ML estimates for real and hypothetical materials (not first-principles results).

When AuNb4 [P-6m2] is calculated with ML-r2SCAN meta-GGA, the lowest plasma frequency is 4.35 eV.

When BaRe3Sb [Imma] is calculated with ML-r2SCAN meta-GGA, the lowest plasma frequency is 1.78 eV.

We ran ML-r2SCAN meta-GGA on Pt2Si [Pnma] and found that its lowest plasma frequency is 3.81 eV.

We ran ML-r2SCAN meta-GGA on Sc2Ga2Al [Fdd2] and found that its lowest plasma frequency is 2.82 eV.

When Dy27Bi15Mo2O19 [P4/n] is calculated with ML-r2SCAN meta-GGA, the lowest plasma frequency is 0.42 eV.

We ran ML-r2SCAN meta-GGA on Ba2MgPt4Ge3 [P-4m2] and found that its lowest plasma frequency is 3.11 eV.

We ran ML-r2SCAN meta-GGA on Mn3CoN3 [P63/mmc] and found that its lowest plasma frequency is 1.49 eV.

When Hf2TaTiGe2 [Immm] is calculated with ML-r2SCAN meta-GGA, the lowest plasma frequency is 2.80 eV.

When LaRhAuSi [Cmcm] is calculated with ML-r2SCAN meta-GGA, the lowest plasma frequency is 3.18 eV.

We ran ML-r2SCAN meta-GGA on Ca4PtSb [C2/c] and found that its lowest plasma frequency is 1.50 eV.

We ran ML-r2SCAN meta-GGA on AuCa2Al6 [Immm] and found that its lowest plasma frequency is 3.39 eV.

We ran ML-r2SCAN meta-GGA on Ti2Mn3Mg [P63/mmc] and found that its lowest plasma frequency is 1.84 eV.